Estimates, from a fitted model

ML-estimated lattice component of the thermal conductivity [W/(m K)]
intermetallic Ce0.95Y0.05PtMg 2.94
NiSb6Rh 2.94
barium calcium iron antimonide (Ba0.736Ca0.184Fe4Sb12.04) 1.74
intermetallic NdPt2Ga2 2.77
Sb6Si2Sr5 1.06
indium gallium nitride (In0.39Ga0.61N) 60
lutetium iron selenide (Lu5Fe2Se2) (Cmcm) 3.95
copper samarium neodymium telluride (Cu0.01Sm1.98Nd0.02Te3) 1.26